According to ML-r2SCAN+rVV10, the Pb (111)/YAlO3 (010) interface (remark: this method failed a lab check) has an interfacial work of separation of 1.2 J m⁻². According to ML-r2SCAN+rVV10, the Re (0001)/SrMoO4 (112) interface (remark: this method failed a lab check) has an interfacial work of separation of 1.0 J m⁻². According to ML-r2SCAN+rVV10, the RuAl (110)/4H-type SiC (11−20) interface (remark: this method failed a lab check) has an interfacial work of separation of 3.3 J m⁻². At the ML-r2SCAN+rVV10 level, the Pb (111)/B2O3 (01−11) interface (remark: this method failed a lab check) shows an interfacial work of separation of 0.2 J m⁻². At the ML-r2SCAN+rVV10 level, the Pb (111)/ZnTiO3 (0001) interface (remark: this method failed a lab check) shows an interfacial work of separation of 0.7 J m⁻². At the ML-r2SCAN+rVV10 level, Ir(111) on N-ended Ta2N(11−21) (ε-Fe2N structure) (remark: this method failed a lab check) shows an interfacial work of separation of 3.3 J m⁻². According to ML-r2SCAN+rVV10, the Cu3Au (111)/NbC (001) interface (remark: this method failed a lab check) has an interfacial work of separation of 2.2 J m⁻². According to ML-r2SCAN+rVV10, Na(110) on Ti2N(111) (anti-rutile structure) (remark: this method failed a lab check) has an interfacial work of separation of 0.9 J m⁻². According to ML-r2SCAN+rVV10, the Pt (111)/Ni2Si (210) interface (remark: this method failed a lab check) has an interfacial work of separation of 4.2 J m⁻². At the ML-r2SCAN+rVV10 level, the Mo (110)/ReO3 (110) interface (remark: this method failed a lab check) shows an interfacial work of separation of 2.9 J m⁻². At the ML-r2SCAN+rVV10 level, the Pt3Sn (111)/NaCl (110) interface (remark: this method failed a lab check) shows an interfacial work of separation of 0.5 J m⁻². At the ML-r2SCAN+rVV10 level, Tl(0001) on Si-ended RuSi(111) (caesium chloride structure) (remark: this method failed a lab check) shows an interfacial work of separation of 1.5 J m⁻².